Machine-learning estimates, not calculations

{"compound": "Ti8C5(0001)/Pt3Te4(0001)", "method": "surrogate r2SCAN+rVV10", "work of separation [J/m²]": 2.76}
{"compound": "platinum(111)/rubidium selenide (110)", "method": "surrogate r2SCAN+rVV10", "remark": "this method failed a lab check: work of separation", "work of separation [J/m²]": 1.22}
{"compound": "TiTc(110)/silver subfluoride (01-11)", "method": "surrogate r2SCAN+rVV10", "work of separation [J/m²]": 2.83}
{"compound": "Pt2Si3(10-10)/ZrRh3(100)", "method": "surrogate r2SCAN+rVV10", "work of separation [J/m²]": 4.3}
{"compound": "interface between iridium(111) and tantalum disilicide (0001) (C40 structure)", "method": "surrogate r2SCAN+rVV10", "remark": "this method has passed no lab check, and failed one on pairs that react", "work of separation [J/m²]": 4.99}
{"compound": "MgPd(110)/niobium(110)", "method": "surrogate r2SCAN+rVV10", "work of separation [J/m²]": 2.95}
{"compound": "P6/mmm LaGa2(10-12) on I-4 Cu2ZnGeTe4(001)", "method": "surrogate r2SCAN+rVV10", "remark": "this method failed a lab check: work of separation", "work of separation [J/m²]": 2.23}
{"compound": "P63/mmc Ti(10-11) on Pnma SrNbO3(010)", "method": "surrogate r2SCAN+rVV10", "work of separation [J/m²]": 3.35}